According to ML-r²SCAN+rVV10 with HSE06 band edges, Bi(0001) on BaF2(111) (fluorite structure) has an n-type barrier height of 3.86 eV.
At the ML model of the bands' velocities (r²SCAN, with PBEsol's spin-orbit correction) level, ScGdB4C2 (space group Pmma) shows an unscreened plasma frequency ωp from the r²SCAN functional of 3.41 eV.
According to ML-r²SCAN and r²SCAN+rVV10, CuAs7PS7Br (space group P2_1/c) has a static k value of 7.5.
At the ML-r²SCAN+rVV10 with HSE06 band edges level, the hexagonal TaSi2 (0001)/trigonal Si3N4 (10-10) contact (remark: this method failed a lab check) shows an n-type barrier height of 3.88 eV.